Properties predicted by machine learning for materials that may not exist:

Crystal	Functional	ρ_mass [g/cm3]
a-SiAlCaOxNy (Si:Al:Ca = 38:31:31, O:N = 76:24)	an ML model of a learned potential	2.99
amorphous Ge11As14Se75	an ML model of a learned potential	4.07
a-Ge0.38Te0.35Se0.27	an ML model of a learned potential	4.87
amorphous Si68Al20Sr12 oxide	an ML model of a learned potential	2.58